crystal & space group & theory & remark & predicted VBM–CBM gap [eV] \\
\hline
La4NP3 & Pmmm & ML-HSE & - & 0.0 \\
Cs14AgHg3Br5Cl16 & Fm-3m & ML-HSE & - & 3.3 \\
YAlSiO5 & Pbam & ML-HSE & - & 6.7 \\
CaRuCl6 (calcium ruthenium chloride) & C2/m & ML-HSE & - & 1.9 \\
ordered Ba0.5Ca0.5H2 & I4_1/a & ML-HSE & - & 3.6 \\
LiSnO(AsO4) & C2/c & ML-HSE & - & 4.3 \\
B2O & P-3m1 & ML-HSE & - & 2.5 \\
Lu2Ru2O7 (lutetium ruthenium oxide) & Fd-3m & ML-HSE & - & 1.6 \\
MnSiO4 & C2/m & ML-HSE & - & 3.2 \\
Tb4Ta2MnTl4BO12 & C2 & ML-HSE & 4f levels left out & 1.0 \\
CaAl2Te4 (calcium aluminum telluride) & P2_1/m & ML-HSE & - & 1.8 \\
LaAgZnAs2 (lanthanum silver zinc arsenide) & P3m1 & ML-HSE & - & 0.8 \\
CsPHS3 & Cm & ML-GW (G0W0 from r²SCAN) & - & 4.3 \\
Li2Sm4Cd3Sn4Ir2 & Cmcm & ML-HSE & 4f levels left out & 0.0 \\
AlO(PO4) & P2_1/c & ML-HSE & - & 5.7 \\
Fe3GePo & P-6m2 & ML-HSE & - & 0.0 \\
MgNb2P2Pb2W & P2/c & ML-HSE & - & 0.0 \\
MgMnIrO6 & P-31c & ML-HSE & - & 1.5 \\
B14H13S3O3 & Cc & ML-HSE & - & 4.1 \\
ZnGa2Ge2O6 & P-31m & ML-HSE & - & 3.3 \\
Nd-Hf-Ga-Au compound NdHf3Ga4Au3 & Fmmm & ML-HSE & 4f levels left out & 0.0 \\
InNi3Pt2S6 (indium nickel platinum sulfide) & I-4m2 & ML-HSE & - & 0.1 \\
C12F10Ge3N36O2 & P-1 & ML-HSE & - & 3.9 \\
Ni2Pd3O8 (nickel palladium oxide) & C2/m & ML-HSE & - & 2.3 \\
TiY3N4 & Cmmm & ML-HSE & - & 0.0 \\
ordered Cs0.5Rb0.5MgSb & P4mm & ML-HSE & - & 1.5 \\
Ba-Cu-In compound Ba2Cu2In & Cmmm & ML-HSE & - & 0.0 \\
Bi2Au5F21 & P3m1 & ML-HSE & - & 3.5 \\
Mg4Cr2TeS6 & P4/mmm & ML-HSE06+D3 & - & 0.3 \\
Ta2Br5F5 & P-1 & ML-HSE & - & 3.6 \\
SrPdO3 (strontium palladium oxide) & R-3c & ML-HSE & - & 0.7 \\
CsLi2Fe3(P2O7)2Br & C2/c & ML-HSE & - & 4.0 \\